Task: estimate the ML-r2SCAN meta-GGA result for the Mg-Ni-Al compound MgNi₁₅Al₄ (space group P3̄1m, #162).
Answer: plasma frequency 3.65 eV

Q: What does ML-r2SCAN with HSE06's shift give for amorphous Ge18Ga25Se25As32 (remark: a learned potential made the glass; this method failed a lab check)?
A: The predicted band gap energy by the Tauc method is 0.97 eV.

Q: What does ML-r2SCAN+rVV10 give for CuAu(101) on WO2(100) (tugarinovite structure) (remark: this method failed a lab check)?
A: The ideal work of separation is 1.39 J/m2.

Q: What does ML-r2SCAN+rVV10 give for Al(001) on Sb2O3(100) (valentinite structure) (remark: this method failed a lab check)?
A: The ideal work of separation is 0.29 J/m2.

Task: estimate the ML-r2SCAN meta-GGA result for Be₂C₃Si₂ (space group P2/m, #10) (remark: without LO-TO splitting).
Answer: highest optical phonon frequency at Γ 1002 1/cm

Q: What does ML-r2SCAN meta-GGA give for the crystalline NbAlN₂/a-HfO₂ interface (remark: a learned potential made the glass)?
A: The unrelaxed interfacial separation energy per unit area is 2.95 J/m2.

Q: What does ML-r2SCAN meta-GGA give for the Ru₃In/a-Al₂O₃ interface (remark: a learned potential made the glass)?
A: The unrelaxed interfacial separation energy per unit area is 0.79 J/m2.

Q: What does ML-r2SCAN+rVV10 give for a-Si₀.₉Sn₀.₁ON₀.₆₆₇ (remark: a learned potential made the glass)?
A: The mass per unit volume is 3.06 g cm⁻³.